Estimates, from a fitted model

ML-estimated modulus of rigidity [GPa]
Yb2Eu3Mg6As6P2, 36.7
C2/c CaFeTe$_2$O$_6$, 29.0
Fm-3m Cs2Ru, 3.57
La$_2$GaCu$_9$, 35.5
Ca$_3$As$_{14}$, 20.9
SiNi$_6$Pd$_5$, 62
LaFe$_4$Sb$_9$Sn$_3$, 53
GeC$_{1.017}$B$_{0.0075}$P$_{0.0075}$, 155
CsCa$_2$Ta$_3$Sn$_2$O$_{12}$, 52
Mg$_2$Ag, 22.6
Ba0.92Ca0.08Te, 18.7
Cmmm Ce2InAs2, 35.7
CsCd$_{0.94}$Ca$_{0.06}$F$_3$, 26.7
Ga6N, 42.3
TaNbGa2O8, 82
Al$_{0.8}$Co$_{4.74}$Fe$_{1.58}$W$_{0.88}$, 96
BaH4SeO6, 13.1
Fm$\bar{3}$m ClK$_{0.6}$Na$_{0.4}$, 11.2
Ti$_6$GaSiC$_4$, 134
Mn$_{0.9}$Ni$_{0.1}$, 73
Mg$_{1.8}$Cd$_{0.2}$Ge, 42.7
Ag2PtS, 19.3
LiNb, 22.8
CeScMn$_{15}$Ge$_{10}$, 74